Surrogate-model predictions

RbErS<sub>2</sub>(10-14) (R-3m)/La<sub>2</sub>O<sub>2</sub>Te(103) (I4/mmm) stack
functional: ML-r²SCAN+rVV10
work of separation: 1.05 J/m²